Mg5Ni10P3N2 in P42/mcm, (102) facet
functional: ML-r2SCAN
ΔE_HCOO* (r2SCAN): -2.85 eV

Mg2Pt3Zn in P-3m1
functional: ML-r2SCAN
plasma frequency: 6.71 eV